Estimates for ideal, clean interfaces

With ML-predicted r2SCAN+rVV10, we obtain for Pnma PtSi(101) on I41/amd YSi2(103) a work of separation of 2.24 J/m².

Calculations on Au (111) on Ti2N (101) with ML-predicted r2SCAN+rVV10 (remark: this method has passed no lab check, and failed one on pairs that react) yield a work of separation of 3.04 J/m².

With ML-predicted r2SCAN+rVV10, we obtain for P63/mmc Co(0001) on R-3m KPrS2(10-14) (remark: this method failed a lab check: work of separation) a work of separation of 1.19 J/m².

Calculations on Nb2C (100) (Pnma) on a MgGeP2 (110) (I-42d) substrate with ML-predicted r2SCAN+rVV10 (remark: this method failed a lab check: work of separation) yield a work of separation of 2.63 J/m².

Calculations on Ti2AlN (0001) (P63/mmc) on a CuGaSe2 (110) (I-42d) substrate with ML-predicted r2SCAN+rVV10 (remark: this method failed a lab check: work of separation) yield a work of separation of 2.96 J/m².

With ML-predicted r2SCAN+rVV10, we obtain for PaAs (100) (Fm-3m) on a SrPd2 (111) (Fd-3m) substrate a work of separation of 1.79 J/m².

With ML-predicted r2SCAN+rVV10, we obtain for YAlO3 (001) (Pnma) on a GdGaO3 (001) (Pnma) substrate a work of separation of 3.9 J/m².

With ML-predicted r2SCAN+rVV10, we obtain for Ni3Ge (111) (Pm-3m) on a ThGe (100) (Fm-3m) substrate a work of separation of 2.87 J/m².

Calculations on Fd-3m TiW(111) [bcc (111)] on Fm-3m Ir(111) with ML-predicted r2SCAN+rVV10 yield a work of separation of 5.48 J/m².

With ML-predicted r2SCAN+rVV10, we obtain for YRh2 (111) (Fd-3m) on a Ba2PCl (01-12) (R-3m) substrate (remark: this method failed a lab check: work of separation) a work of separation of 1.84 J/m².

With ML-predicted r2SCAN+rVV10, we obtain for Pd7Se4 (110) (P21212) on a Cu3Al (001) (Pmmn) substrate a work of separation of 2.53 J/m².

Calculations on Fe (100) (Im-3m) on a MoS2 (0001) (R3m) substrate with ML-predicted r2SCAN+rVV10 (remark: this method failed a lab check: work of separation) yield a work of separation of 1.71 J/m².

Calculations on BP (110) (F-43m) on a Ca4Sb2O (001) (I4/mmm) substrate with ML-predicted r2SCAN+rVV10 yield a work of separation of 0.8 J/m².

Calculations on Fm-3m ThSe(100) on Fm-3m YP(100) with ML-predicted r2SCAN+rVV10 yield a work of separation of 1.33 J/m².

Calculations on Ho (0001) (P63/mmc) on a Ti3SiC2 (0001) (P63/mmc) substrate with ML-predicted r2SCAN+rVV10 yield a work of separation of 3.77 J/m².

Calculations on SrUO4 (01-12) (R-3m) on an AgScO2 (01-12) (R-3m) substrate with ML-predicted r2SCAN+rVV10 yield a work of separation of 0.94 J/m².

With ML-predicted r2SCAN+rVV10, we obtain for Fe(110) on TiSi(001) (FeB structure) (remark: this method has passed no lab check, and failed one on pairs that react) a work of separation of 3.95 J/m².

Calculations on Pm-3m Ti3AlC(100) on Cmcm ScGe(001) with ML-predicted r2SCAN+rVV10 yield a work of separation of 2.83 J/m².

With ML-predicted r2SCAN+rVV10, we obtain for NbPd3 (001) (I4/mmm) on a GaP (110) (F-43m) substrate (remark: this method failed a lab check: work of separation) a work of separation of 3 J/m².

Calculations on I41/amd Sn(101) on Pm-3m LaSn3(111) with ML-predicted r2SCAN+rVV10 yield a work of separation of 1.2 J/m².

Calculations on Ni3P (110) (I-4) on a SnTe (100) (Fm-3m) substrate with ML-predicted r2SCAN+rVV10 (remark: this method failed a lab check: work of separation) yield a work of separation of 1.41 J/m².

Calculations on P63/mmc Ho(10-11) on P6/mmm LaZn5(10-10) with ML-predicted r2SCAN+rVV10 yield a work of separation of 2.79 J/m².

With ML-predicted r2SCAN+rVV10, we obtain for YSi (001) (Cmcm) on a BaSb2O6 (10-12) (P-31m) substrate (remark: this method failed a lab check: work of separation) a work of separation of 2.33 J/m².

Calculations on TiSb2 (112) (I4/mcm) on a RuB2 (001) (Pmmn) substrate with ML-predicted r2SCAN+rVV10 yield a work of separation of 2.96 J/m².